Please note that all values here are machine-learned estimates of the indicated method's results, not actual calculations or measurements. Some random noise has been added.

Result for a substitutional Ga atom at the boundary between Si(110) and a film of Mo3Ga (relaxed from COD 4003990) (remark: an idealized interface), ML-r²SCAN level, segregation energy (best interface site versus semiconductor bulk, negative values favour pile-up): about -1.3 eV.
Note on a zirconium–platinum defect pair (Zr_La–Ptᵢ) in hexagonal lanthanum(III) oxide (P3̄m1, no. 164): binding energy (neutral pair from neutral constituents, isolated defects minus complex) with ML-HSE is 1.4 eV.
The ML-HSE functional places the binding energy (positive if they attract) (between neutral defects) for Al on Ti's site next to C on Ti's site in anatase TiO2 (I41/amd) at 0.8 eV.
The entry for substitutional Y neighboring vanadium at an interstitial site in Si-I records the ML-HSE binding energy of the complex for neutral defects (positive if bound) as 2.0 eV.
The value we adopt for the ML-HSE pairing energy for neutral pair from neutral constituents (energy released on pairing) of a Ga–W defect pair (Ga(Si)–W(i)) in silicon-I is about 1.43 eV.
The ML-r2SCAN+rVV10 data give the relaxed film-substrate work of separation for Rh(111) bonded to olivine-type BeAl2O4(100) with a sheet density of 5.2e14 Cl atoms per cm² in between (remark: this method failed a lab check: a work of adhesion's change between two substrates) as 0.72 J/m^2.
The table lists the ML-r2SCAN+rVV10 relaxed separation energy per unit area for TaN(110) (rock salt type) covered first with Cl impurities at 3.7e14 cm⁻² and then with NiAl(110) (remark: this method has passed no lab check, and failed one on pairs that react) as 0.3 J/m^2.
For a system consisting of Cu(111) on lithium niobate-type LiTaO3(10-10) with Cl at a dose of 5.0e14 cm^-2 trapped beneath the film (remark: this method failed a lab check: a work of adhesion's change between two substrates), the ML-r2SCAN+rVV10 work of separation (relaxed separated slabs minus the joined interface, per unit area, with the impurity on its preferred side) is 0.40 J/m^2.
Method: ML-r²SCAN; property: interfacial segregation energy (energy at the preferred interface site, taking the semiconductor interior as zero); structure: a single S atom replacing Si located at the Si(100)/a-Y0.6B0.4O1.5 boundary (remark: an idealized interface; a learned potential made the glass); value: about -1.22 eV.
